Estimates, from a fitted model

# ML-estimated fundamental gap [electron volts]; ML-estimated volume per atom V₀ [Å³]; ML-estimated θ_D [K]
Ga1.8Ge4.2Te10Pb: 0.72 30.9 162
BaNdLu0.1In0.9O4: 4.03 15.67 369
Sr0.97Ba0.03O: 5.58 17.24 416
DyInK2S2Te2: 2.20 30.8 188
Bi4CdTe7: 0.26 33.1 154
CsPrSiS4: 3.69 27.5 208
Mo2O8TbTl: 3.22 15.41 277
K2SiB4O9: 6.83 12.14 518